Machine-learning estimates, not calculations

According to estimated r²SCAN+rVV10, HfSi(110) [Pnma] deposited on NdCd(100) [Pm3̄m] has a W_sep of 2.6 J m-2.
At the estimated r²SCAN+rVV10 level, YGe₃(010) [Cmcm] deposited on Cr₅B₃(001) [I4/mcm] shows a W_sep of 5.3 J m-2.
At the estimated r²SCAN+rVV10 level, LaScO₃(001) [Pnma] deposited on Rb₂Se(110) [Fm3̄m] shows a W_sep of 0.7 J m-2.
At the estimated r²SCAN+rVV10 level, P6/mmm NdGa2(10-12) on P-421c Pd4S(001) shows a W_sep of 3.7 J m-2.
According to estimated r²SCAN+rVV10, Hf₂S(0001) [P6₃/mmc] deposited on SnF₃(111) [Fm3̄m] (remark: this method failed a lab check: work of separation) has a W_sep of 2.2 J m-2.
According to estimated r²SCAN+rVV10, W(110) [Im3̄m] deposited on PdHg(101) [P4/mmm] has a W_sep of 3.5 J m-2.
According to estimated r²SCAN+rVV10, Co₂MnAl(111) [Fm3̄m] deposited on NbSe₂(0001) [P6₃/mmc] has a W_sep of 2.2 J m-2.
According to estimated r²SCAN+rVV10, Pnma Ru2Si(010) on R-3m RbHoSe2(10-14) (remark: this method failed a lab check: work of separation) has a W_sep of 1.3 J m-2.
At the estimated r²SCAN+rVV10 level, Sr₄P₂O(110) [I4/mmm] deposited on Bi₂O₂Se(112) [I4/mmm] shows a W_sep of 1.1 J m-2.
At the estimated r²SCAN+rVV10 level, TiAl(101)/LiTaO₃(101̄0) (remark: this method failed a lab check: a work of adhesion's change between two substrates) shows a W_sep of 2 J m-2.
According to estimated r²SCAN+rVV10, P-6m2 WC(10-10) on Pm-3m TiIr3(110) has a W_sep of 5.2 J m-2.
At the estimated r²SCAN+rVV10 level, Cu(100) [Fm3̄m] deposited on IrSi(101) [Pnma] shows a W_sep of 3.3 J m-2.
According to estimated r²SCAN+rVV10, Ru₅Si₃(100) [Pbam] deposited on NaInSe₂(101̄4) [R3̄m] (remark: this method failed a lab check: work of separation) has a W_sep of 1.7 J m-2.
At the estimated r²SCAN+rVV10 level, P6222 NbSi2(10-10) on P-62m Pd2Si(10-10) shows a W_sep of 3.4 J m-2.
At the estimated r²SCAN+rVV10 level, ThGe(100) [Fm3̄m] deposited on CaHBr(001) [P4/nmm] (remark: this method failed a lab check: work of separation) shows a W_sep of 0.3 J m-2.
At the estimated r²SCAN+rVV10 level, TiC(100) [Fm3̄m] deposited on K₂SO₄(001) [Pnma] (remark: this method failed a lab check: work of separation) shows a W_sep of 0.3 J m-2.
At the estimated r²SCAN+rVV10 level, Pm-3m SmRh(100) on Fm-3m NbC(100) shows a W_sep of 3.2 J m-2.
According to estimated r²SCAN+rVV10, Ni₃Se₂(101̄1) [R32] deposited on MoO₃(100) [Pnma] (remark: this method failed a lab check: work of separation) has a W_sep of 0.6 J m-2.
At the estimated r²SCAN+rVV10 level, NbAs(001) [I4₁md] deposited on ThN(100) [Fm3̄m] shows a W_sep of 2.5 J m-2.
At the estimated r²SCAN+rVV10 level, Co(0001)/B-terminated ScB₂(112̄1) (remark: this method has passed no lab check, and failed one on pairs that react) shows a W_sep of 4.6 J m-2.
At the estimated r²SCAN+rVV10 level, NbRu(101) [P4/mmm] deposited on Mo₂N(001) [I4₁/amd] shows a W_sep of 4.4 J m-2.
At the estimated r²SCAN+rVV10 level, Nb(110)/MoSi₂(001) (remark: this method has passed no lab check, and failed one on pairs that react) shows a W_sep of 4.4 J m-2.
At the estimated r²SCAN+rVV10 level, RbHoS₂(0001) [R3̄m] deposited on CrGeTe₃(0001) [R3̄] shows a W_sep of 0.2 J m-2.
At the estimated r²SCAN+rVV10 level, P42/mnm SnO2(101) on I-42d CuBSe2(110) shows a W_sep of 1.2 J m-2.
According to estimated r²SCAN+rVV10, Nb(111) [Im3̄m] deposited on Co₂MnSi(110) [Fm3̄m] has a W_sep of 3.9 J m-2.
According to estimated r²SCAN+rVV10, Sc₅Ge₃(101̄1) [P6₃/mcm] deposited on Sm(0001) [P6₃/mmc] has a W_sep of 2.2 J m-2.
According to estimated r²SCAN+rVV10, P63/mmc ZrNi3(0001) on P-3m1 La2O3(0001) (remark: this method failed a lab check: work of separation) has a W_sep of 1.7 J m-2.
At the estimated r²SCAN+rVV10 level, P63/mmc Co(0001) on P4/nmm InBi(001) shows a W_sep of 1.3 J m-2.
According to estimated r²SCAN+rVV10, ZrRu(110) [Pm3̄m] deposited on PdGa(100) [P2₁3] has a W_sep of 3.2 J m-2.
At the estimated r²SCAN+rVV10 level, Ba₂MgWO₆(111) [Fm3̄m] deposited on SiSe₂(100) [Ibam] shows a W_sep of 0.3 J m-2.
According to estimated r²SCAN+rVV10, Nb₃Si₂(100) [P4/mbm] deposited on Tc(101̄0) [P6₃/mmc] has a W_sep of 4.6 J m-2.
At the estimated r²SCAN+rVV10 level, CuAl(112̄) [C2/m] deposited on Dy(101̄1) [P6₃/mmc] shows a W_sep of 2.8 J m-2.